# Surrogate-model predictions for real and hypothetical materials

Calculations on B-Al-O-N glass (cation ratio B:Al = 79:21, N/(N+O) = 0.21) with ML-r2SCAN with HSE06's shift (remark: a learned potential made the glass; this method failed a lab check) yield an estimated Tauc-plot optical bandgap of 5.7 eV. Calculations on the (100) surface plane of orthorhombic YPdIr in #62 with ML-r²SCAN yield a specific surface energy of 1.7 J/m². With ML-RPBE, we obtain for the (001) surface plane of orthorhombic Tb2Co2Sr in #71 a ΔE_N (RPBE) of -1.3 eV. With ML-r2SCAN and r2SCAN+rVV10, we obtain for ScSnTe3 in P-31m a high-frequency dielectric constant of 11. With ML-r2SCAN+D4, we obtain for monoclinic LiAsSe3 in #12 a bulk modulus K of 19 GPa. Calculations on ZrRh4 in Immm with ML-r²SCAN yield a ΔH_f of -0.5 eV atom⁻¹. Calculations on Cu on Ca's site in Ca3N2 in Ia-3 with ML-r2SCAN with HSE06 band edges (remark: further charges may be stable) yield a trap level E_t − E_v (-1/0) of 1.2 eV. Calculations on the (001) surface plane of monoclinic Nb10NiGe in #12 with ML-r²SCAN yield a specific surface energy of 2.2 J/m².